Output of a DFT surrogate for possibly hypothetical materials (not simulated directly):

We ran ML-r2SCAN+rVV10 on SnSeS (Cmmm, #65) and found that its hole eff. mass is 0.71 m₀. We ran ML-r2SCAN meta-GGA on Sn4V4O11 (C2/m, #12) (remark: without LO-TO splitting) and found that its highest optical phonon frequency at Γ is 697 cm⁻¹. We ran ML-HSE06 hybrid DFT on SbPS4 (C2221, #20) and found that its estimated Eg is 2.61 eV. We ran an ML model of a learned potential on amorphous Ge24.9Al7.4La2.8O65 and found that its mass density is 3.56 g cm⁻³. When an Al2O3 (0001) [R-3c]/SnSb2Te4 (0001) [R-3m] junction is calculated with ML-r2SCAN+rVV10 with HSE06 band edges, the valence-band edge of the film above that of the substrate is -2.40 eV. We ran ML-r2SCAN meta-GGA on Y5Ga2Sn2 (Cmce, #64) and found that its estimated Eg is 0.00 eV. When RbPSeS2 (Immm, #71) (carriers: holes) is calculated with ML-HSE06 with spin-orbit coupling where it matters, averaged at 300 K, over all directions, the direction-averaged hole mass from HSE06 is 1.14 m₀. We ran ML-HSE06 hybrid DFT on La3InTe2 (C2/c, #15) and found that its estimated Eg is 0.00 eV. We ran ML-HSE06 hybrid DFT on Cu2Cr2GeS6(13-1) (C2/m, #12) (from the bulk band edges) and found that its IP is 6.13 eV. We ran ML-r2SCAN meta-GGA on crystalline V3TaN4 deposited on a-HfO2 (remark: a learned potential made the glass; this method failed a lab check) and found that its effective workfunction Φ_eff is 3.81 eV. When CaAg2CrO5 (I4/mcm, #140) is calculated with ML-r2SCAN meta-GGA, the estimated Eg is 0.08 eV. We ran ML-r2SCAN+rVV10 on a neutral oxygen monovacancy in In3SrO4 (P2/c, #13) (O-rich regime) and found that its formation energy E_f is 3.81 eV. We ran ML-r2SCAN+rVV10 on the (110) surface of Al2PAs (I-42d) and found that its surface formation energy is 1.05 J/m^2. When amorphous Y–Al–Hf–O–N (17.1 at.% Y, 15.5 at.% Al, 9.2 at.% Hf, 40.2 at.% O and 18.1 at.% N) is calculated with ML-r2SCAN with HSE06's shift (remark: a learned potential made the glass; this method failed a lab check), the estimated Tauc-plot optical bandgap is 3.93 eV. We ran ML-r2SCAN meta-GGA on Mg3Rh2Cu2CdSb4(100) (Pm, #6) and found that its adsorption energy E_ads of Cl at the r2SCAN level is -1.68 eV. When NiSiAs(001) (P4/nmm, #129) is calculated with ML-RPBE, the oxygen adsorption energy calculated with the RPBE functional is 1.03 eV. We ran ML-r2SCAN with hybrid band edges on amorphous ZrO2 on GaP (remark: a learned potential made the glass; this method failed a lab check) and found that its conduction band discontinuity (barrier for electrons) is 0.91 eV. When a MgSb2O6 (100) [P42/mnm]/BiOF (001) [P4/nmm] junction is calculated with ML-r2SCAN+rVV10 with HSE06 band edges, the valence-band edge of the film above that of the substrate is -0.47 eV. When Ac2ScMoO6 (P21/c, #14) is calculated with ML-r2SCAN+U, the electron band mass is 1.32 m₀. We ran ML-r2SCAN with hybrid band edges on amorphous P0.8Y0.2O2.3 on Si (remark: a learned potential made the glass; this method failed a lab check) and found that its conduction band discontinuity (barrier for electrons) is 3.80 eV. We ran ML-HSE06 hybrid DFT on KPt2S3 (R-3m, #166) and found that its estimated Eg is 2.13 eV. We ran ML-r2SCAN meta-GGA on paired As-on-Zr and Zr-on-As antisites in ordered Zr0.5Ti0.5As (P-6m2, #187) (charge: 0) and found that its E_f (close antisite pair) is 6.24 eV. We ran ML-r2SCAN meta-GGA on largely disordered ZrTi on amorphous HfO2 with 7 O/nm² between them (remark: a learned potential made the glass; this method failed a lab check) and found that its effective workfunction Φ_eff is 3.57 eV. When AgZnPS4 (Pna21, #33) is calculated with ML-r2SCAN meta-GGA, the electronic dielectric constant is 5.66. When the (131) surface of Ir2Zn2B (Cmcm) is calculated with ML-r2SCAN meta-GGA, the E_vac − EF is 4.93 eV. When Sr3Co2O6(110) (Cmce, #64) is calculated with ML-r2SCAN meta-GGA, the surface formation energy is 0.99 J/m^2. We ran ML-r2SCAN+rVV10 on Y2(O2)Br2(0001) (P-3m1, #164) and found that its IP is 7.55 eV. When La2Co3Si5(011) (C2/c, #15) is calculated with ML-RPBE, the OH adsorption energy using the revised PBE functional of Hammer, Hansen and Nørskov is -1.09 eV. When amorphous Ga81Bi19 oxide is calculated with ML-r2SCAN+rVV10 (remark: a learned potential made the glass), the formation energy per atom (E_form) is -1.89 eV atom⁻¹. When Zn3InAlO6 (R3m) is calculated with ML-r2SCAN meta-GGA, the isotopically pure average lattice thermal conductivity at room temperature (r2SCAN, BTE) is 25.9 W m⁻¹ K⁻¹. When Na2MnGeS4 (I-4, #82) is calculated with ML-r2SCAN and r2SCAN+rVV10, the electronic dielectric constant is 4.29. We ran an ML model of a dielectric-dependent hybrid with spin–orbit coupling on the interface of β-AlGaO3 with β-In0.5Ga1.5O3 on β-Al0.25Ga1.75O3(010) (remark: this method failed a lab check) and found that its valence-band edge of the first layer above that of the second layer is -0.07 eV.